Surrogate-model predictions for materials that may not exist (not simulated directly):

crystalline tin carbide on hafnium oxide, interfacial oxygen 7 nm⁻²
functional: ML-r2SCAN meta-GGA
remark: a learned potential made the glass
unrelaxed work of separation: 2.51 J/m²

crystalline Zr3ScN4 on hafnium oxide, interfacial oxygen 4.5 nm⁻²
functional: ML-r2SCAN meta-GGA
remark: a learned potential made the glass
unrelaxed work of separation: 4.90 J/m²

largely disordered AgAl on hafnium oxide, interfacial oxygen 4.5 nm⁻²
functional: ML-r2SCAN meta-GGA
remark: a learned potential made the glass
unrelaxed work of separation: 3.74 J/m²

Os3Mg on amorphous SiO2
functional: ML-r2SCAN meta-GGA
remark: a learned potential made the glass
unrelaxed work of separation: 1.49 J/m²